## Cu2Ga2OS3 [C2], neutral O vacancy, O-rich
ML-r2SCAN+rVV10 results
defect formation enthalpy ΔHf: 3.5 eV

## AuNbO₈P₂ [C2/m, no. 12], neutral O vacancy (V_O), O-rich regime
ML-r2SCAN results
defect formation enthalpy ΔHf: 3.8 eV

## FeTiSnO6 [Cm], neutral O vacancy, O-rich
ML-r2SCAN+U results
defect formation enthalpy ΔHf: 0.7 eV

## Pd₃Te₄V [R3m, no. 160], neutral Pd vacancy (Vac_Pd), Pd-rich regime
ML-r2SCAN results
defect formation enthalpy ΔHf: 0.8 eV

## CaInMg₂N₃ [P1̄, no. 2], neutral In vacancy (V_In), In-rich regime
ML-r2SCAN results
defect formation enthalpy ΔHf: 3.8 eV

## ordered BaTe₀.₂₅Se₀.₇₅ [R3̄m, no. 166], neutral Se vacancy (V_Se), Se-rich regime
ML-r2SCAN+rVV10 results
defect formation enthalpy ΔHf: 5.1 eV

## BaGaO₅Ta [C2/c, no. 15], neutral Ta vacancy (V_Ta), Ta-rich regime
ML-r2SCAN results
defect formation enthalpy ΔHf: 16.3 eV

## F₂Gd₂O₄Pd [C2/m, no. 12], neutral F vacancy (V_F), F-rich regime
ML-r2SCAN results
defect formation enthalpy ΔHf: 4.2 eV

## AlAsBeTe [P3m1, no. 156], neutral Te vacancy (V_Te), Te-rich regime
ML-r2SCAN+rVV10 results
defect formation enthalpy ΔHf: 4.0 eV

## O₃Ti₈Y₁₀ [P6/mmm, no. 191], neutral Ti vacancy (V_Ti), Ti-rich regime
ML-r2SCAN results
defect formation enthalpy ΔHf: 1.5 eV

## Ni₅S₂Si [I4/mmm, no. 139], neutral S vacancy (V_S), S-rich regime
ML-r2SCAN results
defect formation enthalpy ΔHf: 2.2 eV

## MgZrFe4 [F-43m], neutral Fe vacancy, Fe-rich
ML-r2SCAN results
defect formation enthalpy ΔHf: 1.9 eV